These calculated values have been blurred a little, so none is exact

## o-HfO2 (Pca21), nearest-neighbour configuration of Ti on the Hf sublattice and Al at a site normally held by Hf
approximate HSE06 results
transition level above valence band (-2/-3): 5.36 eV

## β-Si3N4, C on Si's site next to Ti on Si's site
approximate HSE06 results
remark: some electrons of C_Si–Ti_Si(-4) may be the host's own; C_Si–Ti_Si(-4) may not be converged
E(-3/-4) − E_VBM: 6.04 eV

## cubic Y2O3, nearest-neighbor pair of Zr on the Y site and Ge on the Y site
approximate HSE06 results
transition level above valence band (-1/-2): 5.14 eV

## monoclinic ZrO2, N on the O site beside a F_O substitution
approximate HSE06 results
remark: F_O–N_O(+6) may not be converged; F_O–N_O(+5) may not be converged
+6/+5 charge-state transition energy above the VBM: 0.75 eV

## 2H-WSe2 (P63/mmc), N_Se-Re_W pair
approximate HSE06 results
remark: at or just beyond a band edge in HSE06
0/-1 level, VBM-referenced: 1.37 eV

## hexagonal La2O3 (P-3m1), substitutional Hf on the La sublattice paired with a Zr atom occupying a La site
approximate HSE06 results
transition level for +2/0 relative to the VBM: 4.42 eV